These calculated values have been blurred a little, so none is exact

Calculations on a germanium–zinc defect pair (Ge_{Si}–Zn_{Si}) in Si (silicon) with approximate HSE06 yield a transition level above valence band (-1/-2) of 0.34 eV. With approximate r²SCAN, we obtain for diffusion of the Cl_{O}-V_{O} complex in corundum alumina (1+ charge state) (remark: At the highest saddle the closed shell isn't the lowest electronic state) a migration barrier (within the (0 0 1) plane) of 4.76 eV. With approximate HSE06, we obtain for N on O's site next to a vacancy of O in HfO2 [Pca21] (remark: N_O–v_O(+6) may not be converged; N_O–v_O(+5) may not be converged; a level of N_O–v_O may be missing) a transition level above valence band (+6/+5) of 0.4 eV. With approximate HSE06, we obtain for a fluorine–fluorine defect pair (F_{O}–F_{O}) in argutite (germanium dioxide) a binding energy (positive if they attract) (Fermi level at mid-gap) of -0.71 eV. With approximate HSE06, we obtain for a magnesium–potassium defect pair (Mg_{Si}–K_{i}) in α-quartz silica a binding energy (positive if they attract) (Mg_Si(-2) + K_i(+1) → Mg_Si–K_i(-1)) of 2.83 eV. With approximate HSE06, we obtain for an arsenic–manganese defect pair (As_{N}–Mn_{Ga}) in GaN (gallium nitride) a binding energy (positive if they attract) (Fermi level at mid-gap) of 0.44 eV. Calculations on an aluminum–hydrogen defect pair (Al_{Si}–H_{i}) in zircon-type hafnium silicate with approximate HSE06 yield a transition level above valence band (+1/0) of 0.6 eV. With approximate HSE06, we obtain for a hafnium vacancy in ordered Hf0.5Zr0.5O2 [Pc, no. 7] (atomically ordered alloy) (remark: v_Hf(0) can rearrange into a lower defect; the host may rearrange around v_Hf(0); the host may rearrange around v_Hf(-1); v_Hf can rearrange into a lower defect) a transition level above valence band (0/-1) of 1.6 eV. Calculations on interstitial molybdenum (Mo_{i}) diffusion in ZnSe (zinc selenide) (3+ charge state, unpaired electrons: 3) with approximate HSE06 yield a migration barrier (in all three dimensions) of 1.24 eV. Calculations on interstitial carbon (C_{i}) diffusion in zircon-type ZrSiO4 (4+ charge state) with approximate r²SCAN yield a migration barrier (along [0 0 1]) of 1.79 eV. Calculations on interstitial chromium (Cr_{i}) diffusion in β-silicon nitride (2+ charge state, unpaired electrons: 4) with approximate HSE06 yield a migration barrier (along [0 0 1]) of 0.81 eV. Calculations on diffusion of the Sb_{As}-V_{As} complex in AlAs (aluminum arsenide) (1- charge state) with approximate r²SCAN yield a migration barrier (in all three dimensions) of 2.67 eV. Calculations on a tin–zirconium defect pair (Sn_{Ga}–Zr_{Ga}) in monoclinic gallium oxide with approximate HSE06 yield a binding energy (positive if they attract) (Fermi level at the conduction band's bottom) of -0.47 eV. With approximate HSE06, we obtain for Si on Al's site next to Ti on Al's site in wurtzite AlN [P63mc] (remark: at or just beyond a band edge in HSE06) a transition level above valence band (-1/-2) of 5.61 eV. Calculations on N on C's site next to a vacancy of Si in 3C-SiC [F-43m] with approximate HSE06 (remark: v_Si can rearrange into a lower defect) yield a binding energy (positive if they attract) (Fermi level at mid-gap) of 1.35 eV. Calculations on an aluminum–fluorine defect pair (Al_{Zn}–F_{i}) in InGaZnO4 (IGZO) [P2/m, no. 10] (atomically ordered alloy) with approximate HSE06 (remark: F_i can rearrange into a lower defect) yield a binding energy (positive if they attract) (Al_Zn(+1) + F_i(-1) → Al_Zn–F_i(0)) of 0.48 eV.